# Output of a DFT surrogate for real and hypothetical materials (not first-principles results)

orthorhombic B₄TaTi (space group Immm) was studied in ML-DFT-r2SCAN, where its luminous transmittance T_lum for a 10 nm thin film equals 29.0 %.
Within ML-r2SCAN+U, orthorhombic HfMoO₃ (space group Cmcm) is found to have an energy of the lowest non-ferromagnetic order relative to the ferromagnetic state of -49 meV per magnetic atom.
Within ML-DFT-r2SCAN, orthorhombic Pd₄Sn₄Zr₃ (space group Immm) is found to have an absorptive part of the interband relative permittivity at 1.25 eV of 28.1.
Within ML-DFT-r2SCAN, TiTe3Se4O17 (space group P-1) is found to have a m_pol (holes) of 7.9 m₀.
Within ML-DFT-r2SCAN, monoclinic PuH₂CP₂Se₆ (space group C2/m) is found to have an estimated minimum vertical gap between the valence and conduction bands of 0.64 eV.
hexagonal MnNi₆Sb₂ (space group P-62m) was studied in ML-DFT-r2SCAN, where its Fermi-level DOS including spin-orbit effects equals 0.434 per eV per atom.
Within ML-r2SCAN+rVV10 shifted to the HSE06 gap, C12H12CuN8 (space group P-1) is found to have a RI at 589 nm of 1.85.
La8SbAs4PN4 (space group R3m) was studied in ML-r2SCAN+rVV10, where its Pugh's ductility index (B/G) equals 1.96.